Estimates for ideal, clean interfaces

Crystal & Theory & Work per unit area to separate the interface into two free surfaces [J/m²] \\
\hline
Ni3Ge(110) on top of TaO2(100) & ML-predicted r²SCAN+rVV10 & 2.11 \\